Estimates from a network trained on simulations (not calculations).

Within ML-r2SCAN, orthorhombic Cl4NaY [Cmc2_1] is found to have a heat of formation of -2.47 eV per atom. Within ML-r2SCAN, orthorhombic AsLa2Ni [Amm2] is found to have a heat of formation of -0.95 eV per atom. Within ML-r2SCAN, rhombohedral Co4Hf3Rh4Ru3 [R-3] is found to have a heat of formation of -0.34 eV per atom. Within ML-r2SCAN+U, orthorhombic CaF4Ni [Cmc2_1] is found to have a heat of formation of -3.24 eV per atom. CaGa4Au [P6/mmm] was studied in ML-r2SCAN, where its heat of formation equals -0.33 eV per atom. Within ML-rev-vdW-DF2, triclinic ClCuO47Ru11 [P1] is found to have a heat of formation of -0.64 eV per atom. Within ML-HSE06, orthorhombic MgO5Zr2 [Cmcm] is found to have a heat of formation of -3.38 eV per atom. Within ML-r2SCAN, tetragonal Ir3La6Sn [I4/mcm] is found to have a heat of formation of -0.78 eV per atom.